Estimated by a model fitted to DFT

formula  theory  remark  result
NbB2(10-11)/ZrNi3(10-10) interface  surrogate r2SCAN+rVV10  -  work per unit area to separate the interface into two free surfaces 4.24 J/m2
SrS(100)/SnO2(100) interface  surrogate r2SCAN+rVV10  -  work per unit area to separate the interface into two free surfaces 0.61 J/m2
Ti8C5(01-12)/ZnIn2Te4(100) interface  surrogate r2SCAN+rVV10  this method failed a lab check: work of separation  work per unit area to separate the interface into two free surfaces 1.78 J/m2
ZrRu(100)/Sn(100) interface  surrogate r2SCAN+rVV10  -  work per unit area to separate the interface into two free surfaces 3.61 J/m2
Ni3Si(110)/NaCl(110) interface  surrogate r2SCAN+rVV10  this method failed a lab check: work of separation  work per unit area to separate the interface into two free surfaces 0.85 J/m2
SmRh(100)/Ca2Sn(100) interface  surrogate r2SCAN+rVV10  this method failed a lab check: work of separation  work per unit area to separate the interface into two free surfaces 2.22 J/m2
Ba4Ta2O9(0001)/ilmenite-type CaSnO3(01-12) interface  surrogate r2SCAN+rVV10  -  work per unit area to separate the interface into two free surfaces 1.05 J/m2
Cs2HgO2(110)/HgI2(001) interface  surrogate r2SCAN+rVV10  -  work per unit area to separate the interface into two free surfaces 0.25 J/m2
Im-3m V(100) on I4/mmm OsAl2(001)  surrogate r2SCAN+rVV10  this method failed a lab check: work of separation  work per unit area to separate the interface into two free surfaces 3.18 J/m2
P42/mnm RuO2(101) on P-1 Te3SeO8(001)  surrogate r2SCAN+rVV10  this method failed a lab check: work of separation  work per unit area to separate the interface into two free surfaces 0.59 J/m2
Im-3m Ta(100) on P42/m PdS(001)  surrogate r2SCAN+rVV10  this method failed a lab check: work of separation  work per unit area to separate the interface into two free surfaces 4.34 J/m2
P63/mmc MnSb(10-10) on I-42d CuInSe2(101)  surrogate r2SCAN+rVV10  this method failed a lab check: work of separation  work per unit area to separate the interface into two free surfaces 0.86 J/m2
Ru(0001) on Ti-ended Ti2GaC(0001) (211 MAX structure)  surrogate r2SCAN+rVV10  this method has passed no lab check, and failed one on pairs that react  reversible work per unit area to separate the interface into two free surfaces 5.63 J/m2
Os(0001)/MgB2(10-11) interface  surrogate r2SCAN+rVV10  -  work per unit area to separate the interface into two free surfaces 3.88 J/m2
P42/nmc Nb4O5(101) on P63/mcm Y5Ge3(10-10)  surrogate r2SCAN+rVV10  -  work per unit area to separate the interface into two free surfaces 3.26 J/m2
Sr3BiN(100)/tetragonal ZrO2(100) interface  surrogate r2SCAN+rVV10  -  work per unit area to separate the interface into two free surfaces 1.45 J/m2
I4/mmm Ba3In2O6(001) on I-42d MgGeAs2(001)  surrogate r2SCAN+rVV10  -  work per unit area to separate the interface into two free surfaces 1.23 J/m2
Zr(0001)/corundum-type In2O3(0001) stack  surrogate r2SCAN+rVV10  this method failed a lab check: a work of adhesion's change between two substrates  reversible work per unit area to separate the interface into two free surfaces 3.21 J/m2
Mo2N(001)/hexagonal Si3N4(11-20) interface  surrogate r2SCAN+rVV10  this method failed a lab check: work of separation  work per unit area to separate the interface into two free surfaces 2.32 J/m2
ScPd3(111)/Bi(01-12) interface  surrogate r2SCAN+rVV10  -  work per unit area to separate the interface into two free surfaces 1.99 J/m2
HfRu(111)/Nb(111) interface  surrogate r2SCAN+rVV10  -  work per unit area to separate the interface into two free surfaces 6.32 J/m2
Si(111)/AgCuS(001) interface  surrogate r2SCAN+rVV10  -  work per unit area to separate the interface into two free surfaces 2.19 J/m2
Fm-3m Ag(110) on Pm-3m NbIr3(111)  surrogate r2SCAN+rVV10  -  work per unit area to separate the interface into two free surfaces 2.78 J/m2
P63/mmc Ti2GaN(10-11) on P63/mmc Nb2GaC(0001)  surrogate r2SCAN+rVV10  -  work per unit area to separate the interface into two free surfaces 4.19 J/m2
WSi2(101)/CuScS2(11-20) interface  surrogate r2SCAN+rVV10  this method failed a lab check: work of separation  work per unit area to separate the interface into two free surfaces 1.39 J/m2
Cr(110)/MoSi2(001) stack  surrogate r2SCAN+rVV10  this method has passed no lab check, and failed one on pairs that react  reversible work per unit area to separate the interface into two free surfaces 4.03 J/m2
ScRh3(111)/TiB2(0001) interface  surrogate r2SCAN+rVV10  -  work per unit area to separate the interface into two free surfaces 5.65 J/m2
LuIr2(100)/KBr(100) interface  surrogate r2SCAN+rVV10  this method failed a lab check: work of separation  work per unit area to separate the interface into two free surfaces 0.59 J/m2
TiGe2(111)/CuSe2(001) interface  surrogate r2SCAN+rVV10  -  work per unit area to separate the interface into two free surfaces 1.21 J/m2
W2C(010)/CaAg(010) interface  surrogate r2SCAN+rVV10  -  work per unit area to separate the interface into two free surfaces 2.39 J/m2
Ni3Si(100)/tetragonal ZrO2(001) interface  surrogate r2SCAN+rVV10  this method failed a lab check: work of separation  work per unit area to separate the interface into two free surfaces 2.06 J/m2
TiSi(001)/Tc(0001) interface  surrogate r2SCAN+rVV10  -  work per unit area to separate the interface into two free surfaces 4.33 J/m2